This document contains no calculations or measurements, only machine-learned estimates of what each named method would give. Some random noise has been added.

Surrogate HSE06 predicts the pair binding energy (neutral defects, energy released on pairing) for the Te-W pair (Te(As)–W(In)) in CuAu-I ordered In₀.₅Ga₀.₅As (compositionally ordered alloy) to be 0.2 eV.
Going by surrogate r²SCAN, the segregation energy per dopant atom for the tantalum carbide/silicon (100) interface with Se occupying one Si site (remark: an idealized interface) should be -2.8 eV.
Note that the surrogate r²SCAN relaxed separation work for rhodium (111) on FeB-structured titanium monosilicide (110) with F at a dose of 4.5e14 cm^-2 trapped beneath the film (remark: not checked against measurements) is about 2.8 J m⁻².
For the segregation energy (negative when the best interface site is more stable than a site inside the semiconductor) for the V3Ge/SiGe (110) interface with C substituting for Si (remark: an idealized interface), the surrogate r²SCAN value is -1.1 eV.
For a system consisting of titanium nitride (001) in contact with titanium dioxide (100) (rutile type) across an interface containing an amount of N equivalent to 0.50 ML (remark: this method failed a lab check: a work of adhesion's change between two substrates), the surrogate r²SCAN+rVV10 relaxed adhesion energy (work per area to split the interface, minimized over which surface keeps the impurity) is 0.6 J m⁻².
What does surrogate r²SCAN give for the bulk-to-interface transfer energy (dopant energy at the best interface site minus that in the semiconductor) of the Zn interstitial at the interface that SiGe (100) forms with chromium (bcc) (remark: an idealized interface)? -2.4 eV.
For the complex binding energy for neutral pair from neutral constituents (energy cost of separating the pair) for a bismuth-for-silicon substitution next to a bromine-for-silicon substitution in zinc-blende Si0.5Ge0.5 (ordered alloy), the surrogate HSE06 value is 0.85 eV.
For a system consisting of a nickel–sodium defect pair (Ni_Be–Naᵢ) in wurtzite beryllium oxide, the surrogate HSE06 complex binding energy for neutral pair from neutral constituents (positive means attraction) is about 2.5 eV.
The surrogate r²SCAN functional places the dopant segregation energy (positive if the dopant prefers the semiconductor interior to every interface site) for one Ga atom in place of a host Si atom at the silicon (111) face beneath a layer of TiAl2 (remark: an idealized interface) at -1.2 eV.
The predicted impurity-modified work of separation for the indium (101)/Sr-terminated cubic perovskite-structured strontium molybdate(IV) (001) stack with Cl at an areal density of 5.1 nm^-2 between the layers (remark: this method has passed no lab check, and failed one on pairs that react), using surrogate r²SCAN+rVV10, is 0.5 J m⁻².
As for In on Al's site next to interstitial Hf in theta-Al2O3 (C2/m), the binding energy of the complex (neutral defects, energy cost of separating the pair) with surrogate HSE06 comes out at about 1.7 eV.
Result for a v_O-Nb_i pair in ceria (ceric oxide), surrogate HSE06 level, binding energy Eb (neutral pair from neutral constituents, positive means attraction): 1.23 eV.
